Predictions of a model fitted to DFT for materials that may not exist:

With ML-RPBE, we obtain for a (100) slab of orthorhombic La2O2(TeO3) (#39) an adsorption energy of atomic hydrogen at the GGA-RPBE level of 0.8 eV.
Calculations on the (001) surface of Nb12Fe3Ir8C4 (Cmme) with an ML model of the study of adsorption in HSE06+D4 (starting from r2SCAN's structures) yield an E_ads(H) from HSE06+D4 of -0.9 eV.
With an ML model of the study of adsorption in HSE06+D4 (starting from r2SCAN's structures), we obtain for the (210) surface of NaSc3As2Te2 (P-4m2) an E_ads(H) from HSE06+D4 of 0.3 eV.
With an ML model of the study of adsorption in HSE06+D4 (starting from r2SCAN's structures), we obtain for a (101) slab of orthorhombic Mg5Al5Ga2Ni3 (#44) an E_ads(S) from HSE06+D4 of -2.3 eV.
With ML-RPBE, we obtain for a (0001) slab of trigonal Mg4Ti3N4 (#164) an adsorption energy of atomic hydrogen at the GGA-RPBE level of -0.4 eV.
With ML-r2SCAN meta-GGA, we obtain for a (0001) slab of rhombohedral Cs2Y8Nb7N18 (#160) an adsorption energy E_ads of N at the r2SCAN level of 1.7 eV.
Calculations on a (10-14) slab of rhombohedral CoMoAu2 (#166) with ML-RPBE yield an adsorption energy of atomic oxygen at the GGA-RPBE level of 0.1 eV.
Calculations on the (010) surface of Ba3W16O23 (Cmmm) with an ML model of the study of adsorption in HSE06 (starting from r2SCAN's structures) yield an OH adsorption energy (HSE06) of -0.4 eV.
With an ML model of the study of adsorption in HSE06+D4 (starting from r2SCAN's structures), we obtain for the (0001) surface of Pd2Bi3P (P-3m1) an E_ads(S) from HSE06+D4 of 0.0 eV.
With ML-RPBE, we obtain for the (100) surface of TaRhGe3 (I4mm) a CO adsorption energy (RPBE) of -1.3 eV.
With ML-RPBE, we obtain for a (0001) slab of rhombohedral La3Fe7B2 (#166) an adsorption energy of atomic sulfur at the GGA-RPBE level of -3.0 eV.
With ML-RPBE, we obtain for a (010) slab of orthorhombic Mg2WRu3 (#65) an adsorption energy of atomic chlorine at the GGA-RPBE level of -1.6 eV.
With an ML model of the study of adsorption in HSE06 (starting from r2SCAN's structures), we obtain for a (10-10) slab of rhombohedral Cr6MoSn12 (#148) an oxygen adsorption energy calculated with the HSE06 hybrid functional of -0.3 eV.
Calculations on a (111) slab of orthorhombic Sc3Sb2Se (#65) with an ML model of the study of adsorption in HSE06+D4 (starting from r2SCAN's structures) yield an E_ads(H) from HSE06+D4 of 0.3 eV.
With ML-r2SCAN meta-GGA, we obtain for a (20-1) slab of monoclinic ZrTiNbN4 (#10) an adsorption energy E_ads of H at the r2SCAN level of -0.5 eV.
With ML-RPBE, we obtain for a (001) slab of triclinic B3C3N2 (#2) an OOH adsorption energy (RPBE) of 4.5 eV.
Calculations on the (10-10) surface of NiTi3S6 (P-31c) with ML-r2SCAN meta-GGA yield a ΔE_COOH* (r2SCAN) of -1.3 eV.
Calculations on a (10-10) slab of trigonal PtRuMg2 (#164) with ML-RPBE yield a CO adsorption energy (RPBE) of -1.8 eV.
Calculations on a (210) slab of orthorhombic SrZrO3 (#62) with an ML model of the study of adsorption in HSE06 (starting from r2SCAN's structures) yield a hydrogen adsorption energy calculated with the HSE06 hybrid functional of 0.9 eV.
Calculations on a (100) slab of orthorhombic NbCr2C2 (#63) with ML-r2SCAN meta-GGA yield an adsorption energy E_ads of O at the r2SCAN level of -1.5 eV.
Calculations on a (10-1) slab of monoclinic Cu(ClO3)2 (#4) with ML-r2SCAN meta-GGA yield a ΔE_NO* (r2SCAN) of 2.4 eV.
With ML-RPBE, we obtain for a (032) slab of monoclinic Mg2Nb5SeS (#7) an adsorption energy of atomic hydrogen at the GGA-RPBE level of -0.9 eV.
Calculations on a (103) slab of tetragonal LiLaCu3Si6W3 (#99) with an ML model of the study of adsorption in HSE06+D4 (starting from r2SCAN's structures) yield an E_ads(H) from HSE06+D4 of -1.0 eV.
Calculations on a (100) slab of cubic BaPdCu (#216) with ML-RPBE yield an adsorption energy of atomic hydrogen at the GGA-RPBE level of -0.3 eV.
With ML-r2SCAN meta-GGA, we obtain for the (111) surface of NiAl (Pm-3m) an adsorption energy E_ads of C at the r2SCAN level of 2.6 eV.
With an ML model of the study of adsorption in HSE06+D4 (starting from r2SCAN's structures), we obtain for a (011) slab of orthorhombic Mo2BC (#63) an E_ads(H) from HSE06+D4 of -0.7 eV.
Calculations on a (001) slab of tetragonal MgZn4N4 (#87) with an ML model of the study of adsorption in HSE06+D4 (starting from r2SCAN's structures) yield an E_ads(H) from HSE06+D4 of -1.1 eV.
Calculations on a (111) slab of cubic Co21Ge2Hg6 (#225) with ML-RPBE yield an adsorption energy of atomic oxygen at the GGA-RPBE level of 0.6 eV.
Calculations on a (001) slab of tetragonal Sc2S (#141) with ML-RPBE yield a CO adsorption energy (RPBE) of -3.3 eV.
With ML-r2SCAN meta-GGA, we obtain for a (013) slab of orthorhombic HfIr2 (#70) an adsorption energy E_ads of F at the r2SCAN level of -1.9 eV.
Calculations on a (001) slab of tetragonal Fe2Rh (#139) with ML-r2SCAN meta-GGA yield a ΔE_CO* (r2SCAN) of -1.8 eV.
Calculations on a (010) slab of orthorhombic Ra2Sc2O5 (#55) with ML-BEEF-vdW, on RPBE's structures yield an energy of adsorption Ead of hydrogen at the BEEF-vdW level of 0.3 eV.